Estimates, from a fitted model

Columns: ML-estimated heat of formation [eV/atom]; ML-estimated highest Γ-point phonon frequency [cm⁻¹]; ML-estimated θ_D [K]
YGaC₂ (No. 38), -0.34, 1079, 463
NbAl₁.₉Cu₀.₁, -0.41, 426, 513
Gd2TiNb4O15, -3.21, 874, 448
CsAuCl4, -1.09, 375, 111
Br6Cs2Re, -1.27, 234, 114
AlCo₂, -0.32, 365, 473
CuH₃PO₅, -1.55, 3474, 427
Au₂Ge, 0.00, 188, 161
Ca₅ZnO₆, -3.03, 510, 568
Cl₂H₄S₂Sr, -1.05, 2285, 236
VBrO₅ (No. 33), -0.97, 984, 308
Cd₄GeLi₀.₃S₅.₇Co₀.₀₀₅, -0.71, 394, 234
strontium perrhenate, -2.04, 1018, 226
Zn₂Ge, -0.04, 188, 321
ScClS, -2.31, 364, 292
BaReO₃ (No. 62), -2.38, 635, 407
thallium(III) sulfide, -0.24, 386, 142
Ga2Ti2O7, -2.76, 897, 548
Fe₂₇Ni₅₇O₁₆, -0.43, 443, 339
Ga3Pt, -0.47, 241, 279
tricobalt nitride, 0.03, 613, 429
praseodymium orthotantalate, -3.52, 816, 404
CsCdI3, -1.18, 154, 106
Ta₃C₂, -0.72, 665, 466
Ba₂CoPd₂Au₂F₂₀, -2.06, 631, 191
SiSeB₄, -0.26, 1000, 750
LiSn₂, -0.25, 232, 209
Mg₂Hg₁₁, -0.10, 170, 97.9
Cs2NaHoI6, -1.71, 160, 115
LiNi, -0.05, 454, 395
CsSn₀.₀₃Ge₀.₉₇Br₃, -1.28, 194, 142
La5Ga2, -0.42, 140, 171